Estimates for ideal, clean interfaces

Within ML-r²SCAN+rVV10, TiSe2(0001) on a Ba2BiSbO6(01-12) substrate (remark: this method failed a lab check: work of separation) is found to have a work of separation W_sep of 0.38 J m-2. Within ML-r²SCAN+rVV10, the AgMg(110)/MgB2(10−11) interface (remark: this method has passed no lab check, and failed one on pairs that react) is found to have a work of separation W_sep of 1.81 J m-2. Within ML-r²SCAN+rVV10, PtSi(100) on a LiC(011) substrate (remark: this method failed a lab check: work of separation) is found to have a work of separation W_sep of 1.66 J m-2. Within ML-r²SCAN+rVV10, Fm-3m TaN(100) on Cmcm TlI(001) (remark: this method failed a lab check: work of separation) is found to have a work of separation W_sep of 0.78 J m-2. Within ML-r²SCAN+rVV10, CuAu(101) on a CuAu3(100) substrate is found to have a work of separation W_sep of 2.75 J m-2. Within ML-r²SCAN+rVV10, P6/mmm MgB2(10-11) on F-43m AgI(111)B (remark: this method failed a lab check: work of separation) is found to have a work of separation W_sep of 0.93 J m-2. YGe(010) on a TaS2(0001) substrate was studied in ML-r²SCAN+rVV10, where its work of separation W_sep equals 2.33 J m-2. Pnma NiSi(001) on R-3m RbHoO2(10-14) was studied in ML-r²SCAN+rVV10 (remark: this method failed a lab check: work of separation), where its work of separation W_sep equals 1.4 J m-2.